Estimates from a network trained on simulations (not simulated directly)

When Ti3Au on c-BN(001) is calculated with ML-r2SCAN with HSE06 band edges (remark: this method failed a lab check), the Schottky barrier Φ_n is 3.16 eV.
When glassy Se0.68As0.26Si0.06 is calculated with ML-r2SCAN with HSE06's shift (remark: a learned potential made the glass; this method failed a lab check), the estimated optical gap E_opt from Tauc extrapolation is 1.66 eV.
When bilayer Zn3Si2O5(OH)4 (group 185) is calculated with ML-r2SCAN+rVV10 (remark: this method failed a lab check), the energy per unit area required to separate the layers is 0.349 J/m^2.
We ran ML-r2SCAN+rVV10 with HSE06 band edges on P63mc MoN(10-10) on R-3m Bi2GeTe4(0001) (remark: this method failed a lab check) and found that its Schottky barrier Φ_n is -0.49 eV.